Estimated by a model fitted to DFT

ML-HSE06 gives N on the O sublattice immediately neighbouring B on the Hf sublattice in monoclinic HfO2 (P21/c) (remark: shallow levels aren't counted) a depth of the +3/+2 level below the CBM of 4.17 eV.
ML-estimated HSE06 predicts that a complex of substitutional Nb on the Ga sublattice and interstitial F in beta-Ga2O3 (C2/m) (remark: shallow levels aren't counted) has a E_C − ε(0/-1) of 0.23 eV.
estimated HSE06 gives an Y atom occupying a Ca site next to a Cu atom at an interstitial site in cubic CaF2 (remark: shallow levels aren't counted) an energy of the +3/+2 transition below the conduction band bottom of 6.65 eV.
surrogate HSE06 gives the Ta_Al substitutional defect immediately neighbouring the Li_Al substitutional defect in alpha-Al2O3 (remark: shallow levels aren't counted) a E_C − ε(+2/+1) of 7.63 eV.
surrogate HSE06 gives interstitial Mn next to interstitial Na in diamond cubic Si (remark: shallow levels aren't counted) a ε(+2/+1) measured down from the conduction band edge of 0.49 eV.
ML-HSE06 predicts that the Sc_In-Cu_i complex in bixbyite In2O3 (remark: shallow levels aren't counted) has a transition level below conduction band (+2/+1) of 1.08 eV.
ML-HSE06 predicts that Sr on Si's site next to Te on O's site in α-quartz SiO2 (P3221) (remark: shallow levels aren't counted) has a distance of the -1/-2 level below the conduction band of 2.76 eV.
ML-HSE06 predicts that the Br_N-Si_Al complex in wurtzite AlN (remark: shallow levels aren't counted) has a transition level below conduction band (+1/0) of 0.44 eV.
ML-predicted HSE predicts that a pair made of substitutional N and substitutional vanadium in cubic diamond (carbon) (remark: shallow levels aren't counted) has a transition level ε(2+/+) measured down from the CBM of 4.61 eV.
surrogate HSE06 predicts that the La_Si-Sc_Si pair in 4H-SiC (remark: shallow levels aren't counted) has a 0/-1 level below the conduction band minimum of 2.26 eV.
ML-HSE06 hybrid DFT gives vanadium at an interstitial site adjacent to S incorporated on the O sublattice in InGaZnO4 (No. 10) (ordered alloy) (remark: shallow levels aren't counted) a (3+/2+) CTL below the CBM of 1.2 eV.
ML-HSE06 predicts that the first-neighbour pair formed by Br occupying one Se site and the N_i defect in 2H-WSe2 (remark: shallow levels aren't counted) has a distance of the +1/0 level below the conduction band of 1.07 eV.